formula & symmetry & case & theory & isotopically pure lattice thermal conductivity [W/(m K)] \\
\hline
Ca2CuF6 & Cm & at 300 K & ML-r²SCAN & 1.89 \\